These calculated values have been blurred a little, so none is exact

Task: estimate the approximate HSE result for Ge on Si's site next to a vacancy of Si in alpha-quartz SiO2 [P3221] (remark: Ge_Si–v_Si(-2) can rearrange into a lower defect; Ge_Si–v_Si(-2) may not be converged; Ge_Si–v_Si can rearrange into a lower defect; the host may rearrange around v_Si(-2)).
Answer: pairing energy (Ge_Si⁰ + V_Si²⁻ → (Ge_Si-V_Si)²⁻, > 0 is attractive) 0.82 eV

Task: estimate the approximate HSE result for Y on Hf's site next to Y on Hf's site in monoclinic HfO2 [P21/c].
Answer: ε(-/2-) − E_v 0.85 eV

Task: estimate the approximate HSE result for F on C's site next to Ti on Si's site in 4H-SiC [P63mc].
Answer: pairing energy (F_C⁰ + Ti_Si⁰ → (F_C-Ti_Si)⁰, > 0 is attractive) 1.23 eV

Q: What does approximate HSE give for the (V_S + F_S) complex in 2H-molybdenum(IV) sulfide [P6_3/mmc, hexagonal]?
A: The pairing energy (F_S⁰ + V_S⁻ → (F_S-V_S)⁻, > 0 is attractive) is 0.43 eV.